Estimated by a model fitted to DFT

* low quartz (SiO2), extra Na atom between lattice sites and a single C interstitial on neighbouring sites: estimated HSE06 complex binding energy with E_F at the conduction band's bottom 1.43 eV
* bixbyite In2O3 [Ia-3], N_O-Li_i pair: ML-predicted HSE06 binding energy of the neutral pair 1.19 eV
* C [Fd-3m], As_C-Be_i pair: ML-HSE06 binding energy for all-neutral constituents 0.92 eV
* baddeleyite-type HfO2, extra Li atom between lattice sites and Cu at an interstitial site side by side: ML-estimated HSE06 pair binding energy (Cu_i(+2) + Li_i(+1) → Cu_i–Li_i(+3)) -0.28 eV